Compound	Space group	Case	Functional	Remark	Result
CsRb3Ag12Se8	Pc	-	ML-r²SCAN+rVV10 and r²SCAN	-	elastic constant C33 50 GPa
Sr2Mg4Ge3Au	P-4m2, #115	-	ML-r²SCAN	-	interband part of Im ε(ω) at a photon energy of 2 eV 10.3
HgCdO2	R-3m	F on O's site	ML-HSE06	further charges may be stable	(+/0) charge transition level below the CBM 0.06 eV
LaPdSn2	P21/m, #11	-	ML-r²SCAN	-	ρλ along the worst axis 35.8 ×10⁻¹⁶ Ω m²